ruthenium tetraphosphide (RuP4) [#2], Ge substituting for P (Ge_{P}), in the growth that favours it most / ML-r2SCAN with HSE06 band edges (remark: further charges may be stable) / midgap formation energy 0.64 eV
SmLu3O6 [#167], Sm self-interstitial (Sm_{i}), in the growth that favours it most / ML-r2SCAN with HSE06 band edges (remark: further charges may be stable) / midgap formation energy 0.13 eV
CdCa2SeS2 [#36], interstitial Cl atom (Cl_{i}) / an ML model of the study of a defect (r2SCAN+rVV10, against HSE06's band edges) (remark: further charges may be stable) / defect formation energy E_f (EF at midgap, most favorable chemical potentials) 1.36 eV
IrSiAsP [#4], Si self-interstitial (Si_{i}), in the growth that favours it most / ML-r2SCAN with HSE06 band edges (remark: further charges may be stable) / midgap formation energy 3.98 eV
Rb2Li3GaS4 [Ibam], N on S's site, in the growth that favours it most / ML-r2SCAN+rVV10 with HSE06 band edges (remark: further charges may be stable) / midgap formation energy 2.57 eV
manganese tetraphosphide (MnP4) [#9], Se substituting for P (Se_{P}), in the growth that favours it most / ML-r2SCAN with HSE06 band edges (remark: further charges may be stable) / midgap formation energy 1.22 eV
barium tetragermanate-type BaSi4O9 [#150], Mg substituting for Si (Mg_{Si}), in the growth that favours it most / ML-r2SCAN with HSE06 band edges (remark: further charges may be stable) / midgap formation energy 0.91 eV
Sn2InBi3Se8 [#12], interstitial Cu atom (Cu_{i}), in the growth that favours it most / ML-r2SCAN+rVV10 with HSE06 band edges (remark: further charges may be stable) / midgap formation energy 0.12 eV
gadolinium sesquioxide (Gd2O3) [#12], Gd self-interstitial (Gd_{i}), in the growth that favours it most / ML-r2SCAN with HSE06 band edges (remark: further charges may be stable) / midgap formation energy 0.32 eV
Mo4La3O16F [#2], Mg substituting for La (Mg_{La}), in the growth that favours it most / ML-r2SCAN with HSE06 band edges (remark: further charges may be stable) / midgap formation energy 1.76 eV
mercury(II) sulfide (HgS) [#154], interstitial H atom (H_{i}) / an ML model of the study of a defect (r2SCAN+rVV10, against HSE06's band edges) (remark: further charges may be stable) / defect formation energy E_f (EF at midgap, most favorable chemical potentials) 1.02 eV
Sc2MgTe4 [#62], interstitial H atom (H_{i}) / an ML model of the study of a defect (r2SCAN+rVV10, against HSE06's band edges) (remark: further charges may be stable) / defect formation energy E_f (EF at midgap, most favorable chemical potentials) 1.69 eV